Surrogate-model predictions

With ML-HSE06, we obtain for Al on Ga's site next to interstitial N in zinc-blende GaAs in F-43m an E_bind for n-type limit, E_F = E_c (positive = bound) of 0.39 eV. Calculations on a H–Nb defect pair (H_i–Nb_Ga) in alpha-gallium(III) nitride with ML-estimated HSE06 yield an E_bind for neutral pair from neutral constituents (positive = bound) of 1.69 eV. With ML-estimated HSE06, we obtain for C on Si's site next to interstitial vanadium (V, which isn't a vacancy) in diamond cubic Si in Fd-3m (remark: shallow levels aren't counted) a (+1/0) charge transition level above the VBM of 0.79 eV. With estimated HSE06, we obtain for a Cl–N defect pair (Cl_i–N_O) in monoclinic zirconium oxide an E_bind for N_O^{••••} + Cl_i^{•} ⇌ (N_O–Cl_i)^{•••••} (positive = bound) of 0.21 eV. Calculations on a S–Ag defect pair (S_O–Ag_Mg) in rock-salt magnesia with surrogate HSE06 (remark: shallow levels aren't counted) yield a (0/-1) charge transition level above the VBM of 2.47 eV. With ML-estimated HSE06, we obtain for a vacancy–Cu defect pair (V_Hf–Cu_Hf) in monoclinic hafnium dioxide in P21/c, No. 14 (remark: shallow levels aren't counted) a (-1/-2) charge transition level above the VBM of 1.96 eV. Calculations on a Mo–Br defect pair (Mo_Ga–Br_O) in β-gallia in C2/m, No. 12 with estimated HSE06 yield an E_bind for n-type limit, E_F = E_c (positive = bound) of 0.06 eV. With ML-estimated HSE06, we obtain for a Fe–Sn defect pair (Fe_i–Sn_B) in h-boron nitride in P63/mmc, No. 194 (remark: shallow levels aren't counted) a (+2/+1) charge transition level above the VBM of 1.31 eV. With ML-HSE06, we obtain for an Y–C defect pair (Y_Si–C_Si) in low quartz (silicon dioxide) an E_bind for C_Si^{×} + Y_Si′ ⇌ (C_Si–Y_Si)′ (positive = bound) of 1.08 eV. Calculations on a Ni–Cl defect pair (Ni_Zn–Cl_Te) in sphalerite zinc telluride with ML-estimated HSE06 yield an E_bind for p-type limit, E_F = E_v (positive = bound) of 0.32 eV. With estimated HSE06, we obtain for a Sb–N defect pair (Sb_Si–N_O) in ZrSiO4 (zirconium orthosilicate) in I41/amd, No. 141 an E_bind for N_O^{•} + Sb_Si^{•} ⇌ (N_O–Sb_Si)^{••} (positive = bound) of 0.01 eV. With ML-predicted HSE06, we obtain for a Na–Fe defect pair (Na_i–Fe_Si) in zircon-type hafnium orthosilicate an E_bind for Fe_Si′ + Na_i^{•} ⇌ (Fe_Si–Na_i)^{×} (positive = bound) of 0.74 eV.